Values estimated by a neural network (not first-principles results)

With ML-DFT-r2SCAN, we obtain for Ir and Zr on each other's sites in ZrIr2 (Fd-3m) (charge: 0) a formation energy of a close antisite pair of 2.58 eV. Calculations on a single W ↔ Ta site swap in TaW₂N₅ (No. 7) (charge: 0) with ML-DFT-r2SCAN yield a formation energy of a close antisite pair of -0.13 eV. Calculations on a single Cr ↔ Sc site swap in Sc₂Cr₂C₃ (No. 12) (charge: 0) with ML-DFT-r2SCAN yield a formation energy of a close antisite pair of 2.34 eV. Calculations on Cr and Pd on each other's sites in Cr3Pd (Pm-3n) (charge: 0) with ML-DFT-r2SCAN yield a formation energy of a close antisite pair of 0.61 eV.